Machine-learning estimates, not calculations

According to surrogate HSE06, migration of the nickel interstitial in bulk 2H-WSe$_2$ (+2 charge state) has a migration barrier of 1.1 eV.